Machine-learning estimates for known or invented materials.

We ran ML-r2SCAN+rVV10 with HSE06 band edges on P63/mmc Pt2Si3(10-10) on Pnma YScO3(100) (remark: this method failed a lab check) and found that its electron barrier is 2.3 eV. We ran ML-r2SCAN+rVV10 with HSE06 band edges on tetragonal TiAl(101)/orthorhombic Bi2SiO5(110) (remark: this method failed a lab check) and found that its electron barrier is 0.7 eV. When Im-3m K(100) on Pm-3m RbCaF3(100) is calculated with ML-r2SCAN+rVV10 with HSE06 band edges (remark: this method failed a lab check), the electron barrier is 1.0 eV. When FeSi-type PdGa(110)/hexagonal ZnO(10-10) is calculated with ML-r2SCAN+rVV10 with HSE06 band edges (remark: this method failed a lab check), the electron barrier is 0.2 eV. When P-3m1 SiTe2(01-11) on Pnma BiF3(010) is calculated with ML-r2SCAN+rVV10 with HSE06 band edges (remark: this method failed a lab check), the electron barrier is 1.5 eV. We ran ML-r2SCAN+rVV10 with HSE06 band edges on Pnnm CuSe2(010) on I4/mmm Sr3Ti2O7(001) (remark: this method failed a lab check) and found that its electron barrier is 2.8 eV. When cubic YZn(110)/cubic Ge(111) is calculated with ML-r2SCAN+rVV10 with HSE06 band edges (remark: this method failed a lab check), the electron barrier is 0.5 eV. When cubic TbHg(110)/rock-salt NiO(100) is calculated with ML-r2SCAN+rVV10 with HSE06 band edges (remark: this method failed a lab check; 4f levels left out), the electron barrier is 2.3 eV.